Estimates from a network trained on simulations (not simulated directly).

Zr3PtZn3 in C2/m was studied in ML-r2SCAN meta-GGA, where its G equals 43 GPa.